* cubic ScPt3 (100)/rhombohedral ZrCl2 (0001) Schottky contact: ML-r2SCAN+rVV10 with HSE06 band edges (remark: this method failed a lab check) Schottky barrier to the conduction band 0.99 eV
* I4/mmm NbGa3(001) on I4mm BaSrTi2O6(110) [perovskite (100)]: ML-r2SCAN+rVV10 with HSE06 band edges (remark: this method failed a lab check) Schottky barrier to the conduction band 0.28 eV
* P6/mmm ThIr5(10-10) on P21/c ZrO2(111): ML-r2SCAN+rVV10 with HSE06 band edges (remark: this method failed a lab check) Schottky barrier to the conduction band 1.09 eV
* monoclinic NbSe3 (10-2)/orthorhombic InS (101) Schottky contact: ML-r2SCAN+rVV10 with HSE06 band edges (remark: this method failed a lab check) Schottky barrier to the conduction band 1.11 eV
* NaCl-type TbAs (100)/cubic HgF2 (110) Schottky contact: ML-r2SCAN+rVV10 with HSE06 band edges (remark: this method failed a lab check; 4f levels left out) Schottky barrier to the conduction band -0.22 eV
* Pm-3m HfRu(110) on C2/c MgGeO3(110): ML-r2SCAN+rVV10 with HSE06 band edges (remark: this method failed a lab check) Schottky barrier to the conduction band 0.35 eV
* orthorhombic RuB2 (001)/rhombohedral RbYS2 (10-14) Schottky contact: ML-r2SCAN+rVV10 with HSE06 band edges (remark: this method failed a lab check) Schottky barrier to the conduction band 0.85 eV
* orthorhombic Ag3Sn (100)/monoclinic La2SiO5 (010) Schottky contact: ML-r2SCAN+rVV10 with HSE06 band edges (remark: this method failed a lab check) Schottky barrier to the conduction band 2.83 eV
* NaCl-type GdSb (100)/orthorhombic Ba5Sb4 (001) Schottky contact: ML-r2SCAN+rVV10 with HSE06 band edges (remark: this method failed a lab check; 4f levels left out) Schottky barrier to the conduction band 0.61 eV
* tetragonal TiAl (101)/cubic GaP (110) Schottky contact, lattice match 2: ML-r2SCAN+rVV10 with HSE06 band edges (remark: this method failed a lab check) Schottky barrier to the conduction band 0.98 eV
* P63/mmc V2AlC(0001) on F-43m LiZnN(110): ML-r2SCAN+rVV10 with HSE06 band edges (remark: this method failed a lab check) Schottky barrier to the conduction band 0.07 eV
* Pm-3m FeNi3(110) on F-43m InAs(110): ML-r2SCAN+rVV10 with HSE06 band edges (remark: this method failed a lab check) Schottky barrier to the conduction band -0.36 eV